# Approximate values from a learned model for real and hypothetical materials (not calculations)

With ML-r2SCAN meta-GGA, we obtain for Ca16Nb8Al7GaO48 in Fm-3m an electronic dielectric permittivity εel (r2SCAN meta-GGA) of 4.24.
Calculations on InSb2Se4F in P21/m with ML-r2SCAN and r2SCAN+rVV10 yield an ε_inf of 10.0.
Calculations on Gd2(HPO3)3 in Pnma with ML-r2SCAN meta-GGA yield an electronic dielectric permittivity εel (r2SCAN meta-GGA) of 2.87.
Calculations on AgNbO3 in P21 with ML-HSE06 hybrid DFT yield an ε_inf of 5.26.
Calculations on Y3Be4Ag15Te14Se2 in C2/c with ML-r2SCAN meta-GGA yield an electronic dielectric permittivity εel (r2SCAN meta-GGA) of 9.8.
With ML-HSE06 hybrid DFT, we obtain for TbAgS2 in P-421m an ε_inf of 6.50.
Calculations on TaNbZnO6 in Cm with ML-HSE06 hybrid DFT yield an ε_inf of 4.56.
Calculations on CsErMgSe3 in Cmcm with ML-HSE06 hybrid DFT yield an ε_inf of 4.51.
Calculations on Na2MoF6 in P42/mnm with ML-HSE06 hybrid DFT yield an ε_inf of 2.02.
Calculations on RbCoCl4 in P-1 with ML-HSE06 hybrid DFT yield an ε_inf of 3.12.
With ML-r2SCAN+U and HSE06, we obtain for V6Co7AsO25 in P21/c an ε_inf of 4.90.
With ML-r2SCAN meta-GGA, we obtain for Li4Al4Ti2Nb4SO25 in P1 an ε_inf of 4.39.
Calculations on Sr3WO6 in R-3 with ML-r2SCAN meta-GGA yield an ε_inf of 3.64.
Calculations on BeSiO3 in Aem2 with ML-r2SCAN meta-GGA yield an ε_inf of 2.52.
With ML-r2SCAN and r2SCAN+rVV10, we obtain for Rb3Sb in Fm-3m an ε_inf of 6.29.
With ML-r2SCAN meta-GGA, we obtain for Li5ScO4 in P2/m an ε_inf of 3.26.
With ML-HSE06 hybrid DFT, we obtain for BaPdIrO6 in P312 an ε_inf of 6.12.
With ML-HSE06 hybrid DFT, we obtain for MgTaZnBiO6 in R3 an ε_inf of 4.61.
Calculations on ordered ZnTe0.25Se0.75 in Pmm2 with ML-r2SCAN and r2SCAN+rVV10 yield an ε_inf of 6.82.
With ML-HSE06, on the structure from r2SCAN+U, we obtain for NaCoTaO4 in P4122 an ε_inf of 3.61.
With ML-r2SCAN0, we obtain for BaCu3O4 in P2/m an ε_inf of 4.41.
Calculations on Hf3Be3WC3N12 in P-1 with ML-r2SCAN meta-GGA yield an ε_inf of 6.01.
Calculations on Ac3Gd21O32 in P21/m with ML-HSE06 hybrid DFT yield an ε_inf of 5.13.
With ML-HSE06 hybrid DFT, we obtain for Ni2InAlO5 in C2/m an ε_inf of 3.84.